These calculated values have been blurred a little, so none is exact

A Si-on-C antisite complexed with interstitial F in 4H-SiC was studied in approximate hybrid DFT (HSE06), where its binding energy (positive if they attract) (Fermi level at the conduction band's bottom) equals 0.04 eV.
Alᵢ migration in rutile SnO₂ [P4₂/mnm] (charge state +3) was studied in approximate DFT (r2SCAN), where its migration barrier (along [0 0 1]) equals 0.05 eV.
Within approximate hybrid DFT (HSE06), a vacancy of Mg next to a vacancy of Mg in MgO [Fm-3m] is found to have a transition level above valence band (-2/-3) of 1.94 eV.
Y replacing Hf complexed with Y replacing Hf in hafnon (HfSiO₄) was studied in approximate hybrid DFT (HSE06), where its binding energy (positive if they attract) (Y_Hf(0) + Y_Hf(0) → Y_Hf–Y_Hf(0)) equals 0.52 eV.